Estimates, from a fitted model

Table. ML-estimated Debye temperature θ_D [K].
TiNbTaSi₃ | 490
NaCr₃Ru₄O₁₂ | 546
ZrZn₂P₂ | 363
GaCo₃N | 445
CsZnF₃ | 272
OOs₂ | 321
Ba₂Ti₂Sb₂OF₂ | 235
DyNi₃B | 372
LaCu₀.₉₁₁₈Ag₀.₀₅₈₂Sb₂ | 235
Ce₂CdRh₂ | 192
Gd₇Si₂Te₂ | 215
CsC₀.₇₇B₀.₂₃ClN | 135
HgPtBi | 155
BaCo2Sb2 | 247
Sr₈Ga₂₅.₃₁Si₂₀.₆₉ | 343
Cu₂.₈₃Ag₀.₁₇SbSe₄ | 233
K₃Ni₂SbS₆ | 220
NbSb [P2₁3] | 340
Lu2InRh2 | 223
LaGa2Ir2.85Ru0.15 | 326
Cu2.95Ag0.05SbSe4 | 236
P₆Se₂O₁₅ | 326
Mn₅GeGa₂ | 393
MgSnSb₂ | 218